Every entry in this file is a machine-learned estimate of what the listed functional would return, not a calculated or measured result. Some random noise has been added.

With exchange and correlation described by ML-r2SCAN, the interface segregation energy (referenced to the dopant inside the semiconductor, negative if the best interface site attracts it) for Be on the Si sublattice at the boundary between SiGe(001) and a film of Mo2C (ζ-Fe2N type) (remark: an idealized interface) is -1.38 eV.
Question: For C occupying one La site directly beside As occupying one Al site in LaAlO3 (R-3c), what is the complex binding energy (sum of the two neutral formation energies minus that of the neutral pair) in ML-HSE06? Answer: about 1.6 eV.
For a system consisting of a complex of interstitial Co and one Ta atom in an interstitial position at nearest-neighbour separation in α-Al2O3, the ML-HSE06 binding energy (separated minus paired, all defects neutral) is 1.1 eV.
If you need the interfacial work of separation for a film of Cu(001) on rock salt-type VN(110) with 8.4 Cr atoms per square nanometre at the interface (remark: this method has passed no lab check, and failed one on pairs that react), ML-r2SCAN+rVV10 gives 3.4 J/m².
Turning to the Nb3Ga (relaxed from COD 1522559)/Ge(110) interface with an interstitial Na atom (remark: an idealized interface), the ML-r2SCAN segregation energy (dopant energy at the best interface site minus that inside the semiconductor) amounts to about -0.36 eV.
ML-r2SCAN puts the segregation energy (minimum dopant energy over interface sites minus its energy within the semiconductor) for the Ti_i defect placed at the Lu-on-Si(110) interface (remark: an idealized interface) at -1.7 eV.
Density functional theory with ML-r2SCAN puts the solute segregation energy (energy with the dopant at its preferred interface site less that with it in the semiconductor) for Be on a host lattice site at the Si(001) face beneath a layer of amorphous Al2Hf2O7 (remark: an idealized interface; a learned potential made the glass) at about -1.4 eV.
ML-HSE06 predicts the neutral binding energy (referenced to the two isolated neutral defects, positive if pairing is favoured) for SiGe (F-43m) containing Ru occupying one Si site and the Ga-on-Si substitution as nearest neighbours to be 0.51 eV.
The predicted relaxed separation energy per unit area for NiAl(110)/YOF(0001) (rhombohedral oxyfluoride structure) with 4.0 atoms of Cr per square nanometre between film and substrate (remark: this method failed a lab check: a work of adhesion's change between two substrates), using ML-r2SCAN+rVV10, is about 0.7 J/m2.
We report the ML-HSE06 neutral binding energy (referenced to the two isolated neutral defects, positive if pairing is favoured) for an extra Ti atom between lattice sites and Bi occupying one C site in adjacent positions in the C lattice as 2.1 eV.
Here the interstitial trapping energy (energy before capture minus energy after, neutral charge states throughout) for Na at an interstitial site held at the Be2V cluster in germanium is given by ML-HSE06 as 2.8 eV.
